# A fitted model's guesses for known or invented materials

formula	method	VBO (KH relative to CdSe) [eV]
KH (100)/cubic CdSe (110) heterointerface	ML-r2SCAN+rVV10 with HSE06 band edges	-0.91